Surrogate-model predictions

At the ML-estimated r2SCAN+rVV10 level, a ZrRu(111) (Pm-3m)/Th(111) (Fm-3m) junction shows a work of separation of 3.9 J/m².